Provenance: each value below was estimated by a machine-learned model emulating the named method, and none was calculated or measured. Some random noise has been added.

System: Be on Si's site next to C on Si's site in zinc-blende SiGe (F-43m, an ordered alloy); functional: ML-estimated HSE06 hybrid DFT; E<sub>b</sub> (positive if bound) for neutral pair from neutral constituents: 0.34 eV.
Here the binding energy (positive if they attract) (between neutral defects) for a complex of a Zr atom occupying a Si lattice site and a S interstitial in alpha-quartz O2Si (P3221) is given by ML-estimated HSE06 hybrid DFT as 1.4 eV.
System: a film of Pd (001) on CrB-structured VB (101) with a sheet density of 7.4e14 titanium atoms per cm² at the interface (remark: not checked against measurements); functional: ML-estimated r2SCAN meta-GGA; work of adhesion (energy per area to part the interface into relaxed surfaces, leaving the impurity where the energy is lower): about 3.4 J/m^2.
ML-estimated HSE06 hybrid DFT | the Ru–C complex (Ru_{i}–C_{O}) in rutile titanium dioxide (P42/mnm) | E_bind (neutral defects, energy released on pairing) | 2.51 eV
Evaluating the interstitial detachment energy (cost of moving the added interstitial far from the cluster, all species neutral) for the complex formed when an extra molybdenum atom between lattice sites joins the Te4V complex in diamond cubic Si (Fd-3m) with ML-estimated HSE06 hybrid DFT gives 0.29 eV.
Our ML-estimated HSE06 hybrid DFT estimate of the binding energy (positive if they attract) (between neutral defects) for a Ba–Si defect pair (BaSn–SiO) in cassiterite (stannic oxide) is 3.3 eV.
Within ML-estimated r2SCAN meta-GGA, the relaxed separation work (lower of the values for leaving the impurity on the film or on the substrate) for Pb (001) on anti-rutile-structured Ti2N (111) with boron at a dose of 1.1e15 cm^-2 where the two meet (remark: not checked against measurements) comes to about 0.62 J/m^2.
ML-estimated r2SCAN meta-GGA | a single molybdenum interstitial at the interface between Hf0.6Mg0.4O1.6 and Si (001) (remark: an idealized interface; a learned potential made the glass) | energy of segregation (dopant at the optimal interface site minus dopant in the semiconductor) | -0.1 eV
We consider an interstitial sulfur atom sitting between the Ba film and the SiGe (110) surface (remark: an idealized interface), for which the ML-estimated r2SCAN meta-GGA dopant segregation energy is about -4.30 eV.
In ML-estimated HSE06 hybrid DFT, the pair binding energy (neutral pair from neutral constituents, positive means attraction) associated with a nearest-neighbor Cd_{In}–Auᵢ pair in InGaZnO₄ (P2/m, no. 10, ordered alloy structure) is about 1.48 eV.
If ML-estimated r2SCAN meta-GGA is used for one copper atom in an interstitial position in the interfacial region of Ca/Si (110) (remark: an idealized interface), the resulting interfacial segregation energy is -1.94 eV.
The E_bind (neutral defects, positive if bound) that ML-estimated HSE06 hybrid DFT assigns to a pair made of interstitial Sc and Mg substituting for Ca in cubic CaF2 is about 2.2 eV.
